Estimates, from a fitted model

Columns: ML-estimated bulk modulus K [GPa]; ML-estimated formation enthalpy [eV/at.]
HfP, 157 -1.44
ZrFeAg, 125 -0.16
PdRh2, 241 0.02
K2IrWO6, 147 -1.84
GdPt0.8Zn1.2, 95 -0.82
Gd2Ir2Se7, 85 -1.11
RbEu(FeP)4, 62 -0.72
Be2ZnAs2, 76 -0.28
Fe2.83Te0.2O3.8, 159 -1.57
Pm2S3, 84 -2.36
Cd3S4, 53 -0.60
Ta8Ag0.08N0.92, 223 -0.28
Ga0.99Pt0.01 [Cmcm], 63 -0.05
BaZn2Ga2P4, 60 -0.61
TmW2 [Fd-3m], 181 -0.02
RbSr4Eu2Ni2As6, 39.2 -1.07